Crystal & Space group & Case & Theory & Remark & Result \\
\hline
LiCoCdSiS$_{4}$ & I-4 & P substituting for Si, in the growth limit that most favours this defect & ML-r2SCAN with HSE06 band edges & further charges may be stable & formation energy with Fermi level in mid gap 1.2 eV \\
indium monoselenide monolayer in contact with cadmium(0001) & - & - & ML-r2SCAN+rVV10 & - & unrelaxed work of separation 0.4 J/m² \\